Rough figures, taken from calculations and perturbed at random

formula & symmetry & system & theory & remark & (−2/−4) level relative to the valence band maximum [eV] \\
\hline
HfO2 & Pca21 & Si on Hf's site next to Ta on Hf's site & approximate DFT-HSE06 & some electrons of Si_Hf–Ta_Hf(-4) may be the host's own; the host may rearrange around Si_Hf–Ta_Hf(-4) & 4.92 \\